Estimates, from a fitted model

Columns: ML-estimated forbidden gap [eV]; ML-estimated characteristic Debye temperature [K]; ML-estimated total thermal conductivity [W/(m K)]; ML-estimated highest phonon frequency [cm-1]
Sr2Fe3O5: 1.66, 390, 3.03, 569
CsNb2Sb0.06P0.94Se10: 1.37, 160, 0.74, 459
CsH3Mg: 4.31, 285, 2.99, 1138
Tl1.95Li0.05Te3: 0.58, 114, 0.429, 192
Fe4O3: 1.48, 409, 4.35, 551
In2FeS3.64Se0.36: 1.33, 253, 2.07, 365
YTl2F5: 4.98, 185, 1.04, 436
Ba0.03Eu0.97O: 1.12, 342, 2.33, 231
TiV1.9P0.1O7: 2.40, 457, 3.22, 1039
P0.6Sn0.4: 0.72, 276, 9.6, 359
Br6Co3O20Ti: 2.94, 286, 1.82, 906
As3HgK5Se10Si: 1.90, 159, 0.441, 436
Ba0.9Sr0.1V3O8: 1.58, 367, 1.63, 1002
B3N2: 3.24, 1273, 71, 1322
I0.08S0.92O2: 3.47, 209, 2.22, 1275
CdGeRb2S4 (I-42m): 3.24, 198, 0.94, 398